Machine-learning estimates, not calculations

Task: estimate the ML-r2SCAN+rVV10 result for Mo2C (010) deposited on HfSiS (001).
Answer: work of separation 1.78 J m-2

Task: estimate the ML-r2SCAN+rVV10 result for WB (001) deposited on HfGe2 (001).
Answer: work of separation 2.84 J m-2

Task: estimate the ML-r2SCAN+rVV10 result for BiAlO3 (11-20) deposited on HfPdSn (110).
Answer: work of separation 2.41 J m-2

Task: estimate the ML-r2SCAN+rVV10 result for Cr2AlC (0001) deposited on Ga2AsP (100) [zincblende (110)] (remark: this method failed a lab check: work of separation).
Answer: work of separation 3.09 J m-2